Learned estimates of DFT results for possibly hypothetical materials (not calculations):

glassy Ta–Sc–Si–Al–O (12.6 at.% Ta, 12.6 at.% Sc, 5.1 at.% Si, 3.7 at.% Al and 66 at.% O) was studied in ML-DFT (r2SCAN) (remark: a learned potential made the glass), where its predicted gap with tail states equals 3.92 eV.
Gd2PH3 (Pn-3m) was studied in ML-DFT (r2SCAN), where its compression modulus equals 85 GPa.
AuPt (P6/mmm, hexagonal) was studied in ML-DFT (r2SCAN), where its heat of formation equals 0.06 eV atom⁻¹.
AlCaIr2Ti (I-4m2, tetragonal) was studied in ML-DFT (r2SCAN), where its Drude plasma frequency equals 3.49 eV.
Within ML-r²SCAN, quasi-harmonic to first order, GeS4V2 (P-3m1, trigonal) is found to have a r2SCAN-calculated average linear thermal expansivity at room temperature of 15.8 ×10⁻⁶ K⁻¹.
Within ML-r²SCAN+rVV10 with HSE06 band edges, Fm-3m PbSe(100) on R-3m RbHoS2(0001) (remark: 4f levels left out) is found to have a hole barrier from PbSe into RbHoS2 of -0.75 eV.
Within ML-r²SCAN+rVV10, glassy Hf–Ba–O–N (27.1 at.% Hf, 14.6 at.% Ba, 37.3 at.% O and 21 at.% N) (remark: a learned potential made the glass) is found to have a formation energy E_f of -2.79 eV atom⁻¹.
CoGe4MnY4 (P2_1/m, monoclinic) was studied in ML-DFT (r2SCAN), where its compression modulus equals 85 GPa.